Task: estimate the ML-r²SCAN result for GdLiSi (space group P-62m).
Answer: density 5.19 g/cm3